CoAlCr4S8 in No. 216; ML-r2SCANh; electronic contribution to the dielectric constant 8.9
BaY2O4 in Pnma, (100) surface; ML-r2SCAN meta-GGA; E_surf 0.97 J/m^2